Please note that all values here are machine-learned estimates of the indicated method's results, not actual calculations or measurements. Some random noise has been added.

When W substituting for Ge paired with Ru at a site normally held by Si at nearest-neighbour distance in SiGe (remark: all defects neutral) is treated with ML-predicted HSE06, the pair binding energy is 1.2 eV.
For the Sn(100)-on-MnP-type PtSi(111) interface carrying Mg at 1/2 monolayer coverage (remark: this method has passed no lab check, and failed one on pairs that react), the ML-predicted r2SCAN+rVV10 relaxed work of separation (impurity left on the energetically preferred surface) is 1.73 J/m².
Estimated segregation energy (final minus initial energy as the dopant leaves the semiconductor interior for the best interface site) for one Mg atom in place of a host Ge atom at the buried interface of ScB2 (relaxed from COD 1510831)-covered Ge(001) (remark: an idealized interface) (ML-predicted r2SCAN): about -1.71 eV.
For reference, the ML-predicted HSE06 pair stabilization energy (energy saved by combining two neutral defects into a neutral complex) for the Al_Mg substitutional defect and a single C interstitial side by side in rock-salt MgO is 4.48 eV.
System: substitutional Y on the Si site adjacent to a single Mn atom replacing Ge in SiGe (F-43m) (remark: all defects neutral); functional: ML-predicted HSE06; defect-pair binding energy: 2.14 eV.
With ML-predicted r2SCAN, the dopant segregation energy (positive if the dopant prefers the semiconductor interior to every interface site) for the BaGe/Si(111) heterointerface hosting the As-on-Si substitution (remark: an idealized interface) is -1.81 eV.
If ML-predicted r2SCAN is used for the HfN (rock salt)/Si(110) interface with the Zn-on-Si substitution (remark: an idealized interface), the resulting interfacial segregation energy (energy at the preferred interface site, taking the semiconductor interior as zero) is -1.3 eV.
System: the 1NN complex of one Hf atom in place of a host Si atom with one Re atom in place of a host Ge atom in SiGe (remark: all defects neutral); functional: ML-predicted HSE06; pair binding energy: 1.45 eV.
ML-predicted HSE06 predicts the pair binding energy (energy of the isolated neutral defects minus that of the neutral pair) for the B_i defect adjacent to an interstitial N atom in Ge (Fd-3m) to be about 3.3 eV.
As for a single W interstitial attached to a dopant-vacancy complex of composition MgV in Ge, the interstitial trapping energy (energy before capture minus energy after, neutral charge states throughout) with ML-predicted HSE06 comes out at about 2.6 eV.
In the ML-predicted r2SCAN description of Pd(111) on orthorhombic perovskite-type SrSnO3(001) with an amount of Cl equivalent to 3/4 ML between them (remark: not checked against measurements), the relaxed work of separation (impurity left on the energetically preferred surface) is 0.55 J/m².
